Output of a DFT surrogate (not calculations).

* Mg$_{31}$SnO$_{32}$(1 1 1) (space group Pm$\bar{3}$m), from the bulk band edges: ML-hybrid DFT (HSE06) ionization potential 4.13 eV